Values estimated by a neural network for materials that may not exist.

compound; symmetry; method; predicted band gap [eV]
Sn2NiBaGe; I4mm, No. 107; ML-r2SCAN; 0.00